Surrogate-model predictions

| formula | method | remark | work of separation [J/m^2] |
|---|---|---|---|
| Pm-3m ScPt3(111) on Pnma NdBO3(011) | ML-estimated r²SCAN+rVV10 | this method failed a lab check: work of separation | 1.51 |
| Pnma LaLuO3(001) on Pm-3m ScF3(110) | ML-estimated r²SCAN+rVV10 | - | 1.99 |
| Ca4Bi2O (001) deposited on BaGeF6 (01-12) | ML-estimated r²SCAN+rVV10 | - | 0.64 |
| Ni (111) deposited on KSmS2 (0001) | ML-estimated r²SCAN+rVV10 | this method failed a lab check: work of separation | 0.36 |
| As (0001) deposited on Y2Si2O7 (110) | ML-estimated r²SCAN+rVV10 | this method failed a lab check: work of separation | 0.45 |
| HfTe3 (001) deposited on Ta2Ni (101) | ML-estimated r²SCAN+rVV10 | - | 2.68 |
| Pt (111) on a Ta-ended TaN (10−12) (tungsten carbide structure) substrate | ML-estimated r²SCAN+rVV10 | this method has passed no lab check, and failed one on pairs that react | 5.62 |
| SnF4 (001) deposited on ZnAl2Te4 (100) | ML-estimated r²SCAN+rVV10 | - | 0.67 |
| YH2 (110) deposited on MnTiO3 (01-12) | ML-estimated r²SCAN+rVV10 | this method failed a lab check: work of separation | 1.9 |
| Zr2Si (101) deposited on t-ZrO2 (101) | ML-estimated r²SCAN+rVV10 | this method failed a lab check: work of separation | 1.61 |
| V3Ge (110) deposited on CoB (210) | ML-estimated r²SCAN+rVV10 | - | 5.18 |
| W5Si3 (100) deposited on Th (100) | ML-estimated r²SCAN+rVV10 | - | 3.03 |
| Tl(0001) on LiTaO3(11−20) (lithium niobate structure) | ML-estimated r²SCAN+rVV10 | this method failed a lab check: a work of adhesion's change between two substrates | 0.47 |
| Cd (0001) on a PtSi (210) (MnP structure) substrate | ML-estimated r²SCAN+rVV10 | this method has passed no lab check, and failed one on pairs that react | 1.55 |
| Fe3Si (100) deposited on BaCu4S3 (010) | ML-estimated r²SCAN+rVV10 | this method failed a lab check: work of separation | 1.67 |
| LuNiSb (110) deposited on MgRh2O4 (100) | ML-estimated r²SCAN+rVV10 | - | 3.58 |